Values estimated by a neural network (not calculations):

CsNa2AgO2 (space group I4mm, no. 107); ML-r²SCAN; hole mass: 3.4 m₀
Al0.3125Ga0.6875Sb/Al0.75Ga0.25Sb on GaSb(001); ML-HSE06 with spin–orbit coupling (remark: this method failed a lab check); conduction-band offset (Al0.75Ga0.25Sb minus Al0.3125Ga0.6875Sb): 0.19 eV
a-Y0.66W0.21Mg0.13O1.75; ML-r2SCAN+rVV10 (remark: a learned potential made the glass); formation energy: -3.37 eV/atom
HoPd3B2 (space group P6/mmm, no. 191); ML-r²SCAN; Drude plasma energy ħΩ_p: 4.95 eV
Ba6AcSe2NO16 (space group P21/m, no. 11); ML-r²SCAN; hole mass: 6.2 m₀
CaTe2 (space group C2/c, no. 15); ML-r2SCAN+rVV10; formation energy per atom: -1.17 eV/atom
Ag2HgBrI2(310) slab (space group Cmc21, no. 36); ML-r2SCAN+rVV10; ionization potential: 6.01 eV
Ca4TaNbGa2N8 (space group P-1, no. 2); ML-r²SCAN; compression modulus: 126 GPa
Ga (010) on top of N-terminated Ta2N (−12−11) (ε-Fe2N type); ML-r2SCAN+rVV10 (remark: this method failed a lab check); work of interfacial separation per unit area: 2.45 J m-2
1L SnSe2 on a ZrN (100) electrode; ML-r2SCAN+rVV10 with HSE06 band edges (remark: this method failed a lab check); E_c − E_F at the interface: 0.00 eV
InGaP (In content 31.25%)/HgZnSe (Hg content 56.25%) heterostructure, coherently strained to (110)-oriented ZnS0.5Se0.5; ML-HSE06 with spin–orbit coupling (remark: this method failed a lab check); valence-band offset (In0.3125Ga0.6875P minus Hg0.5625Zn0.4375Se): -0.32 eV
SnNi(BO3)2(0001) slab (space group P-3, no. 147); ML-r²SCAN; ionization potential: 5.86 eV
YTi4CuGa2 (space group R-3m); ML-r²SCAN; Drude plasma energy ħΩ_p: 2.07 eV
Sr2HoF8 (space group Immm), at 300 K; ML-r²SCAN; monoisotopic lattice thermal conductivity: 2.00 W/m·K
AgNbO3/Ca0.5Pb0.5SnO3 heterostructure, coherently strained to (001)-oriented YInO3; an ML model of a dielectric-dependent hybrid with spin–orbit coupling (remark: this method failed a lab check); valence-band offset (AgNbO3 minus Ca0.5Pb0.5SnO3): 0.05 eV
VMoGaC (space group P-6m2, no. 187); ML-r²SCAN; formation energy per atom: -0.36 eV/atom